| formula | symmetry | theory | solar absorptance at zero transmittance [%] |
|---|---|---|---|
| PtAgZn3Sn2 | P63/mmc | ML-r2SCAN meta-GGA | 31.1 |
| GaB | I41/amd | ML-r2SCAN meta-GGA | 26.3 |